Estimated by a model fitted to DFT

At the surrogate r²SCAN+rVV10 level, NdCd(100) (Pm3̄m) covered by Au(100) (Fm3̄m) shows a work of interfacial separation of 3.18 J/m^2. According to surrogate r²SCAN+rVV10, MgSiAs₂(110) (I4̄2d) covered by SrZnO₂(101) (Pnma) has a work of interfacial separation of 1.03 J/m^2. At the surrogate r²SCAN+rVV10 level, Ag(110) (Fm3̄m) covered by TbHg(100) (Pm3̄m) shows a work of interfacial separation of 2.28 J/m^2. At the surrogate r²SCAN+rVV10 level, InAs(100) (F4̄3m) covered by FeAl₃Si₂(001) (Pbcn) (remark: this method failed a lab check: work of separation) shows a work of interfacial separation of 2.13 J/m^2. At the surrogate r²SCAN+rVV10 level, TiTe₂(0001) (P3̄m1) covered by PrH₂(111) (Fm3̄m) shows a work of interfacial separation of 1.28 J/m^2. According to surrogate r²SCAN+rVV10, Nb₃Sn(100) (Pm3̄n) covered by Y₂C(101̄4) (R3̄m) has a work of interfacial separation of 2.66 J/m^2. At the surrogate r²SCAN+rVV10 level, P-3m1 Ba5Nb4O15(0001) on Immm RbO(011) shows a work of interfacial separation of 0.6 J/m^2. According to surrogate r²SCAN+rVV10, Cmcm TaB(111) on Cmcm ScGe2(010) has a work of interfacial separation of 3.38 J/m^2.